{"compound": "cubic Al (100)/monoclinic Nb2O5 (001) stack", "method": "ML-r²SCAN+rVV10 with HSE06 band edges", "remark": "this method failed a lab check", "φBp [eV]": 3.9}
{"compound": "NiCoTe6", "space_group": "R-3", "method": "ML-vdW-DF-cx", "min(E_non-FM) − EFM [meV per magnetic atom]": 2}
{"compound": "C4H12AsCsO12Sr", "space_group": "P1", "method": "ML-r²SCAN+rVV10", "splitting of the top two valence bands [eV]": 0.03}
{"compound": "Gd2NbO5", "space_group": "P-1", "method": "ML-r2SCAN meta-GGA", "total magnetic moment per atom [Bohr magnetons per atom]": 0.00}